BiIrS (P213, No. 198), substitutional fluorine impurity at the sulfur site, in the growth that favours it most by ML-r²SCAN with HSE06 band edges (remark: further charges may be stable) → formation energy with the Fermi level at midgap 2.0 eV